Within ML-r2SCAN, BaInCuNi2 (I4mm) is found to have an unscreened plasma frequency of 3.65 eV. Within ML-r2SCAN+U+rVV10, NaH$_{20}$C$_{15}$N$_{3}$O$_{11}$ (No. 4) is found to have a predicted E$_{gap}$ of 2.58 eV.